Predictions of a model fitted to DFT for possibly hypothetical materials

We ran ML-DFT (r2SCAN) on orthorhombic intermetallic Pt5Al6 (Immm) and found that its predicted band gap is 0.0 eV.
When orthorhombic lanthanum ruthenium silicide La2RuSi3 (Fmmm) is calculated with ML-DFT (r2SCAN), the plasma frequency is 2.4 eV.
We ran ML-DFT (r2SCAN) on the crystalline OsTi/a-ZrO2 interface (remark: a learned potential made the glass; this method failed a lab check) and found that its effective work function is 3.9 eV.
We ran ML-HSE06 + SOC on the interface of Hg0.375Cd0.625Se0.5625Te0.4375 with In0.3125Al0.6875Sb, strained to ZnTe (001) (remark: this method failed a lab check) and found that its hole barrier from the first layer into the second is -0.5 eV.
When the (11-1) surface of Ga4Si9C3N20 (P1) is calculated with ML-r²SCAN+rVV10, the surface energy is 1.8 J/m2.
When monoclinic Sr3PdO2(BO3)2 (C2/m) is calculated with ML-DFT (r2SCAN), the electronic permittivity is 4.8.
When a (100)-oriented surface of monoclinic Ag2CdGeTe2S2 (C2) (from the bulk band edges) is calculated with ML-r²SCAN+rVV10, the ionization potential is 5.0 eV.
We ran ML-r²SCAN+rVV10 on Sb(0001) on PdCoO2(01−12) (delafossite structure) (remark: this method failed a lab check) and found that its work of separation is 0.8 J/m².
We ran ML-HSE06+D3 on tetragonal CeCS4 (P4/n) and found that its formation energy is -0.9 eV/atom.
We ran ML-r²SCAN+rVV10 on the (100) surface of NaYI4 (C2/c) and found that its surface energy is 0.1 J/m2.
We ran ML-DFT (r2SCAN) on rhombohedral YScO4H2 (R-3m) and found that its bulk modulus is 120 GPa.
We ran ML-HSE06 + SOC on the interface of AlAs0.875P0.125 with In0.3125Ga0.6875P, strained to Al0.5Ga0.5P (001) (remark: this method failed a lab check) and found that its hole barrier from the first layer into the second is -0.1 eV.
We ran ML-r²SCAN and r²SCAN+rVV10 on KNaGd2Ge2O8 (P-1) and found that its static dielectric constant is 11.
We ran ML-r²SCAN+rVV10 on melt-quenched amorphous (B2O3)0.694(P2O5)0.157(SrO)0.148 (remark: a learned potential made the glass) and found that its density is 2.3 g/cm³.
We ran ML-r²SCAN+rVV10 with HSE06 band edges on V_S in monoclinic SrZn15SeS15 (Pc) (Δμ at the growth limit of lowest defect ΔHf) (remark: further charges may be stable) and found that its formation energy with Fermi level in mid gap is 1.8 eV.
We ran ML-DFT (r2SCAN) on the (100) surface of AlNi2O4 (Fd-3m) and found that its work function is 5.7 eV.
We ran ML-DFT (r2SCAN) on Hf5TiSiN4 (R3) and found that its bulk modulus is 216 GPa.
We ran ML-r²SCAN+rVV10 on a-W74Cu26 (at.%, 1.731 g/cc) (remark: a learned potential made the glass) and found that its Young's modulus is 171 GPa.
We ran ML-r²SCAN+rVV10 on monoclinic GdTiO3Cl (C2/m) and found that its bulk modulus is 103 GPa.
We ran ML-r²SCAN on a learned potential's paths on Ir migration by the vacancy mechanism in IrGe (P63/mmc) (path: the easiest) and found that its migration barrier is 2.2 eV.
When a t-ZrO2 (100)/cubic perovskite strontium manganite (100) stack is calculated with ML-r²SCAN+rVV10 (remark: this method failed a lab check), the work of separation is 2.2 J/m².
We ran ML-HSE06 + SOC on InP/Al0.5625Ga0.4375As0.4375Sb0.5625 on AlAs(001) (remark: this method failed a lab check) and found that its hole barrier from the first layer into the second is -0.8 eV.
We ran ML-HSE06, on the structure from r²SCAN+rVV10 on hexagonal GeS (P6_3mc) and found that its electronic permittivity in HSE06 is 7.1.
We ran ML-DFT (r2SCAN) on the (010) surface of In2GaAlP4 (Pc) and found that its surface energy is 0.7 J/m2.